Machine-learning estimates, not calculations

Crystal	Theory	Remark	Work of separation [J/m²]
YAg (110) deposited on Pb (111)	ML-r²SCAN+rVV10	-	1.6
TiPtSn (110) deposited on BiSe$_2$ (100)	ML-r²SCAN+rVV10	-	2.2
Li$_2$S (110) deposited on InS (100)	ML-r²SCAN+rVV10	-	0.8
R-3m HgIn(11-20) on Pbcn FeAl3Si2(100)	ML-r²SCAN+rVV10	-	1.3
Ag$_2$GeS$_3$ (100) deposited on Ge (110)	ML-r²SCAN+rVV10	-	0.7
Sc$_5$Ge$_3$ (10-10) deposited on Ge (110)	ML-r²SCAN+rVV10	this method failed a lab check: work of separation	2.7
CuS$_2$ (110) deposited on HfSi$_2$ (021)	ML-r²SCAN+rVV10	-	2.1
FeSn (10-10) deposited on BaNbO$_3$ (110)	ML-r²SCAN+rVV10	-	1
Na$_2$Se (110) deposited on CsPbF$_3$ (110)	ML-r²SCAN+rVV10	-	0.6
TaRu (111) deposited on Ru$_5$Si$_3$ (110)	ML-r²SCAN+rVV10	-	5.4
Cu$_3$Ge (001) deposited on Pm (0001)	ML-r²SCAN+rVV10	-	2.8
B$_4$C (010) deposited on Si (110)	ML-r²SCAN+rVV10	-	3.5
I4/mmm TaNi2(001) on I4/mmm In(001)	ML-r²SCAN+rVV10	-	2.7
LaSn$_3$ (110) deposited on PbTe (100)	ML-r²SCAN+rVV10	this method failed a lab check: work of separation	0.8
SmRh (100) deposited on InP (110)	ML-r²SCAN+rVV10	this method failed a lab check: work of separation	2.8
rhombohedral MoS$_2$ (0001) deposited on wurtzite CuI (10-10)	ML-r²SCAN+rVV10	-	0.2
W$_5$Si$_3$ (110) deposited on LiZn (110)	ML-r²SCAN+rVV10	-	2.8
MgCu$_2$ (111) deposited on SrCuAs (11-20)	ML-r²SCAN+rVV10	this method failed a lab check: work of separation	2
Ti$_3$Al (20-21) deposited on InGaAs$_2$ (100) [zincblende (110)]	ML-r²SCAN+rVV10	this method failed a lab check: work of separation	2.4
Cu$_3$Au (111) on Ta-ended Ta$_2$AlC (0001)	ML-r²SCAN+rVV10	this method has passed no lab check, and failed one on pairs that react	4.1
Ni$_3$Si (110) deposited on MgTe$_2$ (110)	ML-r²SCAN+rVV10	this method failed a lab check: work of separation	2.4
P42/mnm MoO2(101) on R-3c Al6Ge5(10-11)	ML-r²SCAN+rVV10	this method failed a lab check: work of separation	2.1
TiSe$_2$ (0001) deposited on Mg$_3$Nb$_6$O$_{11}$ (0001)	ML-r²SCAN+rVV10	this method failed a lab check: work of separation	1.3
RbYS$_2$ (11-20) deposited on Sb$_2$Te$_3$ (0001)	ML-r²SCAN+rVV10	-	0.3
Tb (10-10) deposited on LiCl (100)	ML-r²SCAN+rVV10	this method failed a lab check: work of separation	0.4
Ta$_2$Se (001) deposited on hexagonal CdS (10-10)	ML-r²SCAN+rVV10	this method failed a lab check: work of separation	0.4
Pa-3 PdSb2(110) on P-6m2 MoP(10-10)	ML-r²SCAN+rVV10	-	1.7
Pnma HfSi(001) on Fm-3m NdSb(100)	ML-r²SCAN+rVV10	-	1.4
ThIr$_5$ (11-21) deposited on Mo$_2$GaC (0001)	ML-r²SCAN+rVV10	-	5.4
KPrO$_2$ (0001) deposited on Cu$_3$PSe$_4$ (010)	ML-r²SCAN+rVV10	-	0.5
Pt$_5$Se$_4$ (001) deposited on WC (10-10)	ML-r²SCAN+rVV10	-	1.7
Nb$_2$Se$_3$ (10-1) deposited on NbGa$_3$ (101)	ML-r²SCAN+rVV10	-	1